Learned estimates of DFT results for materials that may not exist (not calculations).

Compound & Functional & Remark & n-type SBH [eV] \\
\hline
AuAl$_{2}$ (111)/SnS monolayer contact & ML-r²SCAN+rVV10 with HSE06 band edges & this method failed a lab check & 0.85 \\
HfTe$_{2}$/SnO monolayer contact & ML-r²SCAN+rVV10 with HSE06 band edges & this method failed a lab check & 2.63 \\